These calculated values have been blurred a little, so none is exact.

Applied to vacancy-assisted diffusion of substitutional silicon on yttrium sites in rhombohedral YOF (R-3m, -2 charge state), approximate hybrid DFT (HSE06) gives the barrier to migration along the (0 0 1) plane as about 2.70 eV.
The 3D migration barrier for Mn migration by the interstitial mechanism in BN (F-43m, zinc-blende, charge 0, unpaired electrons: 1) (remark: If the spin changes on the way, to 3 unpaired electrons, the barrier in r2SCAN could be as low as 1.60 eV; If the spin changes on the way, to 3 unpaired electrons, the barrier in HSE06 could be as low as 1.38 eV), according to approximate hybrid DFT (HSE06), is 2.10 eV.
The entry for diffusion of interstitial lanthanum in ordered zinc-blende InGaAs2 (P-4m2, +3 charge state) records the approximate hybrid DFT (HSE06) barrier to migration along the (0 0 1) plane as about 1.17 eV.
The short answer is that the approximate hybrid DFT (HSE06) E_mig along [0 0 1] for diffusion of interstitial silver in polar orthorhombic HfO2 (Pca2_1, neutral, unpaired electrons: 1) is 1.04 eV.
As for diffusion of interstitial sulfur in β-Ga2O3 (C2/m, +2 charge state), the E_mig along [0 1 0] with approximate hybrid DFT (HSE06) comes out at 0.72 eV.
